# Learned estimates of DFT results for materials that may not exist

formula	symmetry	method	refractive-index anisotropy at 589 nm
Ga4CdMg6Se8S5	P2/m	ML-r²SCAN+rVV10 shifted to the HSE06 gap	0.061
lithium tin fluoride (Li3SnF6)	P2_1/c	ML-r²SCAN shifted to the HSE06 gap	0.0159
calcium lutetium vanadium oxide (CaLuV2O6)	P2/m	ML-r²SCAN+U shifted to the HSE06 gap	1.04
Bi2WO4(TeO3)2	C2/c	ML-r²SCAN+rVV10 shifted to the HSE06 gap	0.111